Estimated by a model fitted to DFT

surrogate HSE06 hybrid DFT predicts that In on Si's site next to interstitial Fe in β-Si3N4 (P63/m) (remark: shallow levels aren't counted) has a transition level ε(2+/+) measured from the VBM of 0.46 eV. ML-estimated HSE06 hybrid DFT gives a La dopant on a Ga site next to a Hf dopant on a Ga site (LaGa–HfGa) in beta-Ga2O3 (remark: shallow levels aren't counted) a transition level ε(2+/+) measured from the VBM of 0.32 eV.